crystal; space group; case; theory; remark; result
Mo2O7Y2; P-1, no. 2; -; ML-HSE06; -; high-frequency relative permittivity 5.5
ordered W0.875Mo0.125S2; P-6m2, no. 187; tungsten vacancy (V_W), in the growth environment that most promotes this defect; ML-r2SCAN+rVV10 with HSE06 band edges; further charges may be stable; defect formation enthalpy with the Fermi energy at midgap 3.9 eV
SiTi; I4_1/amd, no. 141; (001) facet; ML-r2SCAN; -; work function 3.6 eV
amorphous Lu0.5Zr0.5O1.5N0.17 on Ge; -; -; ML-r2SCAN with hybrid band edges; "a learned potential made the glass; this method failed a lab check"; conduction band offset (CBO, Lu0.5Zr0.5O1.5N0.17 relative to Ge) 2.3 eV
Be2GeHgTe4; I-42m, no. 121; (001) facet; ML-r2SCAN; -; r²SCAN adsorption energy of O 0.2 eV
skutterudite As3Ir; -; oxygen on the arsenic site (O_As); ML-DD-RSH-CAM; further charges may be stable; charge-state transition level (0/−) referenced to the VBM 0.0 eV
CaMn6P4; P-6m2, no. 187; -; ML-r2SCAN; -; shear modulus G 72 GPa
NaS5Ta; P2_1/c, no. 14; (111) facet; ML-r2SCAN+rVV10; -; γ_surf 0.3 J m-2
AlNTiY2; P4/mmm, no. 123; -; ML-r2SCAN; -; estimated energy band gap 0.0 eV
Rb3NpO4; I4/mmm; -; ML-r2SCAN; -; effective mass of electrons 9 m₀
AsMnO6Sr2; I4/m, no. 87; 300 K; ML-r2SCAN+U; -; phonon thermal conductivity of the isotopically pure crystal 5 W m-1 K-1
AlGaSb (Al content 68.75%)/Cd0.875Mg0.125S0.8125Te0.1875 heterostructure on InAs(110); -; -; ML-HSE06 + SOC; this method failed a lab check; conduction band offset of Cd0.875Mg0.125S0.8125Te0.1875 with respect to Al0.6875Ga0.3125Sb -1.1 eV
Mg2Be25Pd3; F-43m; -; ML-r2SCAN; -; estimated energy band gap 0.0 eV
N3Sc2Zr; P-3m1, no. 164; neutral nitrogen vacancy (V_N), N-rich; ML-r2SCAN; -; E_f 4.2 eV
IrAl on a-HfSiO4; -; -; ML-r2SCAN; "a learned potential made the glass; this method failed a lab check"; Φ_m,eff 4.3 eV
P3PdU4; Pm-3m, no. 221; -; ML-r2SCAN; -; plasma energy ħω_p 2.3 eV